Values estimated by a neural network for possibly hypothetical materials (not calculations):

SrMoO4 (Pbcm), (001) surface, from the bulk band edges / ML-HSE06 / ionisation energy: 8.47 eV